compound	symmetry	method	Vd
Ba2GeBr6	P21/c	ML-r2SCAN+rVV10 shifted to the HSE06 gap	19.6
C2H8ClNS	P2/c	ML-r2SCAN+rVV10 shifted to the HSE06 gap	41.4
CsYBr4	P2/m	ML-r2SCAN+rVV10 shifted to the HSE06 gap	29.8
MgHF	Pmn21	ML-r2SCAN shifted to the HSE06 gap	48.2
Na2Hf5CoNi2F28	Iba2	ML-r2SCAN+U shifted to the HSE06 gap	84
LiCrH4P4O14	P-1	ML-r2SCAN+U+rVV10 shifted to the HSE06 gap	69
TiSb6PNO16	C2	ML-r2SCAN shifted to the HSE06 gap	21.6
Bi3ScTi3O12	Pc	ML-r2SCAN shifted to the HSE06 gap	23.5
C7H13ClN2O	P-1	ML-r2SCAN+rVV10 shifted to the HSE06 gap	30.4
(N2H5)2(C6O4Cl2)	P-1	ML-r2SCAN+rVV10 shifted to the HSE06 gap	21.4
C12H9BrCr2O2Se	P-1	ML-r2SCAN+rVV10 shifted to the HSE06 gap	13.7
FrKTeF6	P3	ML-r2SCAN shifted to the HSE06 gap	43.2